Machine-learning estimates, not calculations

InSb (100)/LiH (100) stack
functional: surrogate r2SCAN+rVV10
work of separation per unit area: 0.39 J/m^2

Pnma La2TiO5(100) on F-43m YPtSb(110)
functional: surrogate r2SCAN+rVV10
work of separation per unit area: 1.27 J/m^2

Ti2AlN (0001)/tetragonal MoO2 (001) stack
functional: surrogate r2SCAN+rVV10
work of separation per unit area: 4.3 J/m^2

NaErS2 (0001)/Cu2HgSiSe4 (010) stack
functional: surrogate r2SCAN+rVV10
work of separation per unit area: 0.34 J/m^2

Cr5B3 (112)/VB2 (10-11) stack
functional: surrogate r2SCAN+rVV10
work of separation per unit area: 4.62 J/m^2

Pmmn CuTe(001) on Pmc21 AlInN2(010) [wurtzite (10-10)]
functional: surrogate r2SCAN+rVV10
remark: this method failed a lab check: work of separation
work of separation per unit area: 0.53 J/m^2

Pnma FeB(001) on R32 Ni3Se2(01-12)
functional: surrogate r2SCAN+rVV10
work of separation per unit area: 1.95 J/m^2

Al (100)/DyCl3 (010) stack
functional: surrogate r2SCAN+rVV10
remark: this method failed a lab check: work of separation
work of separation per unit area: 0.31 J/m^2

Pt (001) on a TiSi (210) (FeB type) substrate
functional: surrogate r2SCAN+rVV10
remark: this method has passed no lab check, and failed one on pairs that react
interface separation energy: 4.73 J/m^2

Mo (110) on a HfSi2 (111) (C49 type) substrate
functional: surrogate r2SCAN+rVV10
remark: this method has passed no lab check, and failed one on pairs that react
interface separation energy: 4.26 J/m^2

Pt3Ge (211)/Ir (111) stack
functional: surrogate r2SCAN+rVV10
work of separation per unit area: 3.86 J/m^2

TaAs2 (10-1)/ScRh3 (100) stack
functional: surrogate r2SCAN+rVV10
work of separation per unit area: 3.52 J/m^2

Cr (110) on a MgSiN2 (100) (β-NaFeO2 type) substrate
functional: surrogate r2SCAN+rVV10
remark: this method failed its lab check
interface separation energy: 2.87 J/m^2

In (101)/NiO (100) stack
functional: surrogate r2SCAN+rVV10
remark: this method failed a lab check: work of separation
work of separation per unit area: 0.73 J/m^2

Au (001) on a HfSiO4 (101) (zircon type) substrate
functional: surrogate r2SCAN+rVV10
remark: this method failed a lab check: a work of adhesion's change between two substrates
interface separation energy: 0.95 J/m^2

tetragonal HfO2 (001)/Na2HgO2 (001) stack
functional: surrogate r2SCAN+rVV10
work of separation per unit area: 0.38 J/m^2

Ir (001) on a B-terminated TaB2 (0001) (aluminium diboride type) substrate
functional: surrogate r2SCAN+rVV10
remark: this method has passed no lab check, and failed one on pairs that react
interface separation energy: 4.86 J/m^2

Pm-3m TbHg(100) on P63/mcm Hf5Ge3(10-10)
functional: surrogate r2SCAN+rVV10
work of separation per unit area: 3.09 J/m^2

Pm-3m MgAu(110) on P63mc PbI2(0001)
functional: surrogate r2SCAN+rVV10
remark: this method failed a lab check: work of separation
work of separation per unit area: 0.28 J/m^2

Fm-3m HfC(100) on Pm-3m NbRh3(110)
functional: surrogate r2SCAN+rVV10
work of separation per unit area: 3.19 J/m^2

Ni2In3 (0001)/Fe3C (010) stack
functional: surrogate r2SCAN+rVV10
work of separation per unit area: 3.03 J/m^2

NbTe4 (100)/SrSn (001) stack
functional: surrogate r2SCAN+rVV10
work of separation per unit area: 1.07 J/m^2

Ta (110)/TmIn3 (110) stack
functional: surrogate r2SCAN+rVV10
work of separation per unit area: 2.94 J/m^2

Bi(0001) on O-ended PtCoO2(0001) (delafossite structure)
functional: surrogate r2SCAN+rVV10
remark: this method has passed no lab check, and failed one on pairs that react
interface separation energy: 1.51 J/m^2